1. P-6m2 LiPd(10-11)/Fm-3m TiN(100): ML-r²SCAN+rVV10 contact potential 1.01 eV
2. Ba<sub>2</sub>Ge<sub>3</sub>PPd<sub>4</sub> [No. 115]: ML-r²SCAN interband ε2 (0.75 eV) 42.9
3. GaPtSrZr [No. 162]: ML-r²SCAN density 7.44 g/cm³
4. Ag<sub>2</sub>Au<sub>2</sub>Pd [No. 12]: ML-r²SCAN formation energy with spin-orbit coupling -0.09 eV/atom
5. Ba<sub>3</sub>In<sub>8</sub>Mg<sub>3</sub> [No. 71]: ML-r²SCAN elastic constant (C33) 72 GPa
6. La6RhTe3S2 [C2/m]: ML-r²SCAN+rVV10 bulk over shear modulus 2.05
7. ordered MgTe<sub>0.75</sub>S<sub>0.25</sub> [No. 31], bromine incorporated on the sulfur sublattice (BrS), optimal growth conditions for forming the defect: ML-r²SCAN+rVV10 with HSE06 band edges (remark: further charges may be stable) formation energy with Fermi level at valence band top (charge 0) 1.40 eV
8. GdIr<sub>2</sub>P<sub>2</sub> [No. 139]: ML-r²SCAN interband ε2 (1.5 eV) 21.2